Approximate values from a learned model (not calculations)

ML-DD-RSH-CAM run on AuPS4 (#2), arsenic on the sulfur site (As_S) (remark: further charges may be stable) finished: transition level above valence band (+1/0) = 0.73 eV
ML-HSE06 hybrid DFT run on calcium hafnium oxide CaHf3O6 (#65), chlorine on the oxygen site (Cl_O) (remark: further charges may be stable) finished: transition level above valence band (+1/0) = 0.70 eV
ML-r²SCAN with HSE06 band edges run on barium zinc niobium oxide Ba3ZnNb2O9 (#164), tungsten on the niobium site (W_Nb) (remark: further charges may be stable) finished: transition level above valence band (+1/0) = 3.70 eV
ML-DD-RSH-CAM run on Ca3Ge8P14 (#14), missing phosphorus atom (v_P) (remark: further charges may be stable) finished: transition level above valence band (+1/0) = 0.57 eV